Machine-learning estimates, not calculations

## film of hexagonal MoN(10-11) on cubic Mo(110)
ML-predicted r²SCAN+rVV10 results
work of separation per unit area: 5 J/m2

## film of cubic Na2Te(110) on cubic AlSb(110)
ML-predicted r²SCAN+rVV10 results
work of separation per unit area: 0.4 J/m2

## film of cubic Ir(100) on orthorhombic PtGe2(110)
ML-predicted r²SCAN+rVV10 results
work of separation per unit area: 3.9 J/m2

## film of hexagonal Os(10-10) on orthorhombic PtGe(001)
ML-predicted r²SCAN+rVV10 results
work of separation per unit area: 3.5 J/m2

## Fd-3m Ge(111) on Fm-3m Na2O(111)
ML-predicted r²SCAN+rVV10 results
work of separation per unit area: 0.6 J/m2

## film of orthorhombic SiS2(110) on orthorhombic RuAl2(111)
ML-predicted r²SCAN+rVV10 results
work of separation per unit area: 0.3 J/m2

## film of orthorhombic RuB2(001) on hexagonal NbB2(10-11)
ML-predicted r²SCAN+rVV10 results
work of separation per unit area: 3.2 J/m2

## P63/mmc Ru(10-10) on P-31m BaSb2O6(10-12)
ML-predicted r²SCAN+rVV10 results
remark: this method failed a lab check: work of separation
work of separation per unit area: 1.9 J/m2

## film of cubic NdMg2(100) on orthorhombic WTe2(001)
ML-predicted r²SCAN+rVV10 results
work of separation per unit area: 1.2 J/m2

## film of W(111) (Im-3m) on hexagonal NiSb(10-10)
ML-predicted r²SCAN+rVV10 results
work of separation per unit area: 3.1 J/m2

## film of orthorhombic SrRuO3(010) on cubic MgIn2S4(100)
ML-predicted r²SCAN+rVV10 results
remark: this method failed a lab check: work of separation
work of separation per unit area: 1.2 J/m2

## film of trigonal PtTe2(0001) on cubic OsSi(100)
ML-predicted r²SCAN+rVV10 results
remark: this method failed a lab check: work of separation
work of separation per unit area: 1.7 J/m2